These calculated values have been blurred a little, so none is exact.

In the case of Cu_i at the Si$_{0.5}$Ge$_{0.5}$/Si(001) heterointerface (1.69 x 10^14 cm^-2) (remark: another sort of site lies lower; the alloy is an ordered stand-in), the ΔE (interstitial in Si bulk minus main interface site) from approximate r2SCAN is -0.01 eV.
The table lists the approximate HSE06 energy change on moving the impurity from the main interface site to a substitutional site in the silicon interior for S substituting for Ge or Si at the Si$_{0.75}$Ge$_{0.25}$/Si(110) heterointerface (1.19 x 10^14 cm^-2) (remark: the alloy is an ordered stand-in) as about 0.08 eV.
If you need the energy change on moving the impurity from the main interface site to a substitutional site in the silicon interior for Tl replacing Ge or Si at the interface between Ge and the Si(001) substrate (1.69 x 10^14 cm^-2), approximate HSE06 gives 0.51 eV.
Entry for C in place of Ge or Si at the interface of Ge on Si(001) (1.69×10¹⁴ per cm²): approximate r2SCAN energy change on moving the impurity from the main interface site to a substitutional site in the third atomic layer of Si = 0.06 eV.
Approximate HSE06 puts the energy of the Ga-site substitutional defect in the first atomic layer on the In$_{0.5}$Ga$_{0.5}$P side, relative to the primary interface site for B in place of Ga or In at the interface of In0.5Ga0.5P on GaAs(001) (1.56×10¹⁴ per cm²) at 0.01 eV.
We report the approximate r2SCAN energy on the substitutional site in the first atomic layer of Si relative to the main interface site for B substituting for Ge or Si at the Si$_{0.5}$Ge$_{0.5}$/Si(001) heterointerface (1.69 x 10^14 cm^-2) (remark: the alloy is an ordered stand-in) as 0.15 eV.
